Estimated by a model fitted to DFT

* film of B2 PrHg(110) on cementite-type Cr$_{3}$C(011): surrogate r²SCAN+rVV10 work of separation 3.1 J/m2